Mn2Rh3Ge (11-20) surface in R-3m, no. 166 | ML-DFT-r2SCAN | specific surface energy: 1.83 J/m^2